Surrogate-model predictions

Formula	Functional	Remark	Work of separation (WoS) [J/m^2]
LuNbO4(010) with a Bi2Ir2O7(100) overlayer	ML-predicted r2SCAN+rVV10	this method failed a lab check: work of separation	1
YB4(001) with a Ni3Ge(100) overlayer	ML-predicted r2SCAN+rVV10	-	5.01
NiSb(10-10) with an Al(100) overlayer	ML-predicted r2SCAN+rVV10	-	1.38
BaF2(111) with an YI3(0001) overlayer	ML-predicted r2SCAN+rVV10	-	0.24
Zr3AlN(001) with a Ti2GaC(0001) overlayer	ML-predicted r2SCAN+rVV10	-	3.59
Pm-3m TbZn(111) on P63/mcm Ti5Si3(0001)	ML-predicted r2SCAN+rVV10	-	2.98
Sc4C3(100) with a Pb(110) overlayer	ML-predicted r2SCAN+rVV10	this method failed a lab check: work of separation	1.55
P-6m2 TaN(10-11) on Amm2 BaTiO3(010)	ML-predicted r2SCAN+rVV10	this method failed a lab check: work of separation	2.9
Mg2Ge(110) with a Li3N(10-10) overlayer	ML-predicted r2SCAN+rVV10	-	0.89
Pbcn Mo2C(101) on Im-3m Cr(110)	ML-predicted r2SCAN+rVV10	-	4.2
Im-3m W(100) on P4/mmm TiAl(001)	ML-predicted r2SCAN+rVV10	-	5.55
Na2S(110) with a CaMg2Sb2(10-11) overlayer	ML-predicted r2SCAN+rVV10	-	0.59
Sr2ZnN2(001) with a Nb3Te(111) overlayer	ML-predicted r2SCAN+rVV10	this method failed a lab check: work of separation	2.34
Rb2Se(111) with a cubic GeTe(100) overlayer	ML-predicted r2SCAN+rVV10	-	0.19
Ga2Se3(010) with a Nb2B3(010) overlayer	ML-predicted r2SCAN+rVV10	this method failed a lab check: work of separation	2.34
P63/mmc MnAs(10-10) on P63/mcm Ti5Si3(10-11)	ML-predicted r2SCAN+rVV10	-	2.66